Pd, single gold impurity atom by ML-DFT-r2SCAN -> dissolution energy from the elemental solute -0.1 eV
ScTaTi2Ag2Sb3 (P4/mbm) by ML-DFT-r2SCAN -> estimated bandgap 0.0 eV
Fe2O2(TeO3) (P21/c), (100) surface by ML-r2SCAN+U -> E_vac − E_VBM 6.1 eV
amorphous Ge36As40In24 by ML-DFT-r2SCAN (remark: a learned potential made the glass) -> static dielectric constant 24
PbCu16Cd8Si8Te7S24 (Cm) by ML-r2SCANh -> estimated bandgap 1.6 eV
ordered CuIn0.5Ga0.5S2 (I-4), phosphorus atom occupying a sulfur lattice site by an ML model of the study of a defect (r2SCAN+rVV10, against HSE06's band edges) (remark: further charges may be stable) -> formation energy of the defect with the Fermi level at mid-gap, under growth conditions that favour it 0.8 eV
a-Se64Sb23Ge13 by ML-DFT-r2SCAN (remark: a learned potential made the glass) -> static dielectric constant 16
Cu3TaS4(100)/InSb(110) interface by ML-r2SCAN+rVV10 with HSE06 band edges -> valence band step from the substrate to the film -1.1 eV
amorphous Ga63As29Si8 alloy by ML-r2SCAN+D3 (remark: a learned potential made the glass) -> per-atom formation energy -0.4 eV/atom
TbCuTe2 (P3m1), neutral tellurium vacancy, Te-rich by ML-r2SCAN+rVV10 -> ΔEf 3.2 eV
CoRh3Sb4 (I-4) by ML-DFT-r2SCAN -> estimated bandgap 0.0 eV
a-Te74S19Ga7 by ML-DFT-HSE06 (remark: a learned potential made the glass) -> estimated energy gap excluding band tails 1.2 eV
Cs2MgSnS4 (I-42m) by ML-r2SCAN+rVV10 (remark: without LO-TO splitting) -> highest phonon wavenumber at q = 0 (without LO–TO splitting) 380 cm^-1
amorphous SiO2/HfO2 with an oxide layer of 75% Nd and 25% La by ML-DFT-r2SCAN (remark: a learned potential made the glass; this method failed a lab check; the HfO2 is largely crystalline) -> threshold voltage shift -0.60 V
P2O5 (P21/c) by ML-r2SCANh -> ion-clamped dielectric constant 2.4
NaCaAsO4 (Pnma), (010)-oriented surface, from the bulk band edges by ML-DFT-r2SCAN -> E_vac − E_VBM 6.4 eV